According to ML-r²SCAN, BaPd2P4 (space group R3) has a bulk modulus of elasticity of 93 GPa.
According to ML-r²SCAN, Hf2Ir3Pd2Pb (space group P2/m) has a bulk modulus of elasticity of 172 GPa.
According to ML-r²SCAN, BaRh2PdP (space group I4mm) has a bulk modulus of elasticity of 102 GPa.
At the ML-r²SCAN level, InHfF5 (space group P21/c) shows a bulk modulus of elasticity of 28 GPa.
According to ML-r²SCAN, TiNb5Sb2 (space group P-4m2) has a bulk modulus of elasticity of 171 GPa.
At the ML-r2SCAN+rVV10 level, LiSnP2Se6 (space group C2) shows a bulk modulus of elasticity of 22 GPa.
According to ML-r²SCAN, Tc2PdPt2 (space group C2/m) has a bulk modulus of elasticity of 271 GPa.
According to ML-r²SCAN, Nb3VGa2C2 (space group P3m1) has a bulk modulus of elasticity of 185 GPa.
At the ML-r²SCAN level, Sr2Ta2Sn3Te3S4 (space group I222) shows a bulk modulus of elasticity of 39 GPa.
According to ML-r²SCAN, Zr2Rh4GaGe (space group P4/mmm) has a bulk modulus of elasticity of 195 GPa.
At the ML-r²SCAN level, MgTaAcO6 (space group P-1) shows a bulk modulus of elasticity of 107 GPa.
At the ML-r2SCAN+rVV10 level, La3ThBi2 (space group P-4m2) shows a bulk modulus of elasticity of 53 GPa.
At the ML-r2SCAN+U level, Fr2TlMoF6 (space group Fm-3m) shows a bulk modulus of elasticity of 43 GPa.
At the ML-r²SCAN level, In2Ga6Sn (space group P-3m1) shows a bulk modulus of elasticity of 52 GPa.
At the ML-r²SCAN level, KNH2SO3 (space group P21/c) shows a bulk modulus of elasticity of 21 GPa.
According to ML-r2SCAN+rVV10, Sc6CdPd3S19 (space group P4/mmm) has a bulk modulus of elasticity of 79 GPa.
According to ML-r²SCAN, Ba2Mg3GaSn4 (space group P-4m2) has a bulk modulus of elasticity of 41 GPa.
At the ML-r²SCAN level, MgMn3Ga4 (space group Pmmm) shows a bulk modulus of elasticity of 76 GPa.
According to ML-r²SCAN, Sr2PdZn3Sn4 (space group P-4m2) has a bulk modulus of elasticity of 58 GPa.
At the ML-r²SCAN level, LaCu5Si (space group P3) shows a bulk modulus of elasticity of 108 GPa.
At the ML-r2SCAN+U level, Mn2FeTeO6 (space group Cmm2) shows a bulk modulus of elasticity of 138 GPa.
At the ML-r²SCAN level, BaRh2AlP (space group I4mm) shows a bulk modulus of elasticity of 65 GPa.
According to ML-r2SCAN+U, Sb2O3 (space group P1) has a bulk modulus of elasticity of 18 GPa.
At the ML-r²SCAN level, La2NiLi (space group P21/m) shows a bulk modulus of elasticity of 30 GPa.
At the ML-r²SCAN level, MgAuZn2 (space group Pmmn) shows a bulk modulus of elasticity of 92 GPa.
At the ML-r2SCAN+U level, Li2CuMnF8 (space group I-4m2) shows a bulk modulus of elasticity of 71 GPa.
At the ML-r²SCAN level, TlMg3Te3 (space group P21/m) shows a bulk modulus of elasticity of 23 GPa.
At the ML-r²SCAN level, Ni2AuTe3 (space group P-4m2) shows a bulk modulus of elasticity of 65 GPa.
According to ML-r²SCAN, Co6Ag4IrRh (space group R-3m) has a bulk modulus of elasticity of 157 GPa.
According to ML-r²SCAN, Au2SnSb (space group P4/mmm) has a bulk modulus of elasticity of 92 GPa.
At the ML-r2SCAN+rVV10 level, MnAsSe (space group P21/c) shows a bulk modulus of elasticity of 62 GPa.
According to ML-r2SCAN+U, FeCu7Pd24O32 (space group Cmmm) has a bulk modulus of elasticity of 180 GPa.